# A fitted model's guesses for real and hypothetical materials (not first-principles results)

Li<sub>6</sub>SeS<sub>6</sub> (R-3m), temp. 300 K | ML-r2SCAN | lattice thermal conductivity without isotope scattering: 2.18 W/m·K
GeAlTeS (Cc) | ML-r2SCAN | ε<sub>∞</sub>: 8.3
Ag<sub>2</sub>Ga<sub>3</sub>Y<sub>3</sub>F<sub>20</sub> (Ibca) | ML-r2SCAN (remark: without LO-TO splitting) | highest optical phonon frequency at Γ: 613 cm⁻¹
Ti<sub>4</sub>VP<sub>3</sub> (P6<sub>3</sub>/mmc) | ML-PBEsol | room-temperature resistivity: 62 μΩ cm
(20-1)-oriented IrPbBr<sub>6</sub> surface (C2/m) | ML-RPBE | RPBE-calculated sulfur adsorption energy ΔE_S*: 1.03 eV
SrF<sub>2</sub>(110) with a Tl(0001) overlayer | ML-r²SCAN+rVV10 with HSE06 band edges | electron barrier height: 3.55 eV
SnY<sub>4</sub>GeC (Cmcm) | ML-PBEsol | formation energy from the elements: -0.74 eV/atom
Mg<sub>15</sub>TcGe<sub>16</sub>As<sub>24</sub>P<sub>8</sub> (P1) | ML-HSE06 | estimated E<sub>g</sub>: 1.19 eV
(10-14)-oriented CeSC<sub>2</sub> surface (R-3m) | ML-r2SCAN | WF: 3.55 eV
(011)-oriented PbAlLiNa<sub>2</sub>F<sub>8</sub> surface (P-1) | ML-r2SCAN | specific surface energy: 0.45 J m⁻²
Tm6Ni2Sc (Immm) | ML-r2SCAN | formation energy from the elements: -0.22 eV/atom
bilayer ScCl3 | ML-r²SCAN+rVV10 (remark: this method failed a lab check) | separation work: 0.162 J m⁻²
Bi7Ru16VO48 (P-31m) | ML-r2SCAN | estimated E<sub>g</sub>: 0.00 eV
bcc Ni, Sc in dilute solid solution | ML-r2SCAN | enthalpy of solution from the pure element: -0.88 eV
a-Ni<sub>0.6</sub>Ba<sub>0.29</sub>Fe<sub>0.07</sub>P<sub>0.04</sub> | ML-r2SCAN (remark: a learned potential made the glass) | material density: 6.20 g cm⁻³
La7YTiPd7Pt4 (Pm) | ML-r2SCAN | formation energy from the elements: -0.99 eV/atom